This document contains no calculations or measurements, only machine-learned estimates of what each named method would give. Some random noise has been added.

The entry for fluorite-type calcium fluoride (111) covered first with 8.9e14 N atoms per square centimetre and then with iridium(001) (remark: this method failed a lab check: a work of adhesion's change between two substrates) records the surrogate r2SCAN+rVV10 impurity-modified work of separation as 0.33 J m-2.
Within the surrogate DFT (r2SCAN) approximation, the segregation energy per dopant atom for the H_i defect placed at the Ti5Ge3-on-germanium(100) interface (remark: an idealized interface) takes the value -1.10 eV.
For the vacancy–As complex (VIn–AsP) in ZB InP, the binding energy (positive if they attract) (between neutral defects) expected from surrogate hybrid DFT (HSE06) is 0.23 eV.
We report the surrogate hybrid DFT (HSE06) interstitial trapping energy (energy before capture minus energy after, neutral charge states throughout) for a cluster of three Si substituted next to a vacancy in diamond-cubic Ge (Fd-3m) after capturing an interstitial Fe atom as about 4.09 eV.
The surrogate DFT (r2SCAN) result for the segregation energy (energy change on moving the dopant from inside the semiconductor to its most stable interface site) of Mg on a host lattice site where ScPt3 meets silicon(100) (remark: an idealized interface) is about -2.92 eV.
Within surrogate DFT (r2SCAN), the segregation energy per dopant atom for the F_i defect at the plane of contact between niobium (bcc) and germanium(100) (remark: an idealized interface) comes to -1.4 eV.
Turning to a vacant site bordered by two B and two Ga in substitutional positions in Si-I, the surrogate hybrid DFT (HSE06) overall cluster binding energy (all species neutral, positive when more stable than the fully separated parts) amounts to about 3.98 eV.
The entry for an overlayer of strontium(001) on rock salt-type zirconium nitride (110) with a sheet density of 1.1e15 B atoms per cm² at the buried interface (remark: this method has passed no lab check, and failed one on pairs that react) records the surrogate r2SCAN+rVV10 relaxed separation work as 2.49 J m-2.
